Formula; Space group; System; Theory; Remark; Result
K2ScGaBr6; R-3; -; ML-r²SCAN and r²SCAN+rVV10; -; electronic contribution to the dielectric constant 3.63
GaSi6P; R3m; -; ML-GW (G0W0 from HSE06); -; predicted band-gap energy 1.12 eV
monoclinic ZrTe3 (10-1)/hexagonal WC (10-10) interface; -; -; ML-r²SCAN+rVV10; this method failed a lab check; interface separation energy 1.07 J/m2
Cd3Ti on amorphous HfO2 with 2 O/nm² between them; -; -; ML-r2SCAN; a learned potential made the glass; unrelaxed work of separation 2.58 J/m2
VPd14Zn; P4/mmm; -; ML-r2SCAN; -; unscreened plasma frequency 3.92 eV
InF3; R-3c; tin on the indium site, in the growth regime where the defect forms most readily; ML-r²SCAN with HSE06 band edges; further charges may be stable; formation energy for E_F in the middle of the band gap -1.70 eV
cubic Bi2Sn2O7 (110)/orthorhombic Ru5Si3 (010) interface; -; -; ML-r²SCAN+rVV10; this method failed a lab check; interface separation energy 1.66 J/m2
BaTbNaS3; P21/m; -; ML-r2SCAN; -; high-frequency dielectric constant ε_∞ (r2SCAN) 4.72
SrGe(AlO3)2; R-3; -; ML-r2SCAN; -; bulk modulus B 133 GPa
Hf3O3P2; Cmcm; -; ML-HSE06+D3; -; predicted band-gap energy 1.77 eV
Ni host with Cr solute at T = 550 K; -; -; ML-r2SCAN; -; GB segregation free energy -0.18 eV
LiSb2BrF6; R3m; -; ML-r2SCAN; -; bulk modulus B 18.4 GPa
Pna21 BeSiN2(100) on Fm-3m BaO(100); -; -; ML-r²SCAN+rVV10 with HSE06 band edges; -; valence band lineup (BeSiN2 measured from BaO) 0.25 eV
LaSeF; P2; -; ML-r²SCAN, quasi-harmonic to first order; -; r²SCAN orientation-averaged coefficient of linear thermal expansion at 300 K 12.5 ppm/°C
ordered In0.25Al0.75P; P-43m; phosphorus-site vacancy; ML-HSE06; further charges may be stable; (0/+1) defect level above the top of the valence band 1.65 eV
amorphous Sb53Ga40In7 oxide; -; -; ML-r2SCAN; a learned potential made the glass; static relative permittivity 13.6
P63/mmc Co(0001) on R-3m SrCeN2(10-14); -; -; ML-r²SCAN+rVV10 with HSE06 band edges; this method failed a lab check; electron barrier height 0.49 eV
Ge/ZnSTe (Te content 18.75%) interface, coherently strained to (110)-oriented Si; -; -; ML-HSE06+SOC; this method failed a lab check; valence band lineup (Ge measured from ZnS0.8125Te0.1875) 1.67 eV
Si2Ta2O9 gate dielectric on Ge7Sn; -; -; ML-r²SCAN with hybrid band edges; "a learned potential made the glass; this method failed a lab check"; electron barrier height 2.49 eV
Fm-3m HfO2(111) on C2/c BiVO4(11-1), fit 3; -; -; ML-r²SCAN+rVV10 with HSE06 band edges; -; valence band lineup (HfO2 measured from BiVO4) -0.64 eV
K8ThMo6O24; Cmce; -; ML-r2SCAN; without LO-TO splitting; highest-frequency Γ mode without LO–TO splitting 967 cm⁻¹
amorphous As34Sb23Se43; -; -; ML-HSE06; a learned potential made the glass; predicted band gap excluding tail states 1.78 eV
Sc3SnO; Pm-3m; -; ML-r²SCAN, quasi-harmonic to first order; -; r²SCAN orientation-averaged coefficient of linear thermal expansion at 300 K 13.3 ppm/°C
ZnScN; P3; (11-20) face; ML-r2SCAN; -; E_vac − E_F 3.38 eV
La4Ge4AsSe; C2/c; -; ML-r2SCAN; -; unscreened plasma frequency 2.53 eV
Ti3Mn5As2P8O7; Pmn21; -; ML-r²SCAN+U; -; bulk modulus B 67 GPa
In0.125Ga0.875Sb/GaP0.0625Sb0.9375 on InP0.75Sb0.25(001); -; -; ML-HSE06+SOC; this method failed a lab check; conduction band lineup (GaP0.0625Sb0.9375 measured from In0.125Ga0.875Sb) 0.04 eV
KNa2ScSi6O15; Imma; aluminum on the silicon site; ML-HSE06; further charges may be stable; (-1/0) defect level above the top of the valence band 1.25 eV
Mg2Zn2Pd2RuPt; P2/m; -; ML-r2SCAN; -; formation energy -0.52 eV/atom
Tl2Li3In4I9; I4/mmm; chlorine interstitial; an ML model of the study of a defect (r²SCAN+rVV10, against HSE06's band edges); further charges may be stable; defect formation energy at mid-gap under the most favorable growth conditions 0.77 eV
Ba2BiAlTe5; Cmc21; -; ML-r²SCAN+rVV10; -; electron band mass 0.37 m₀
Co14GaLa; P63; -; ML-r2SCAN; -; unscreened plasma frequency 3.38 eV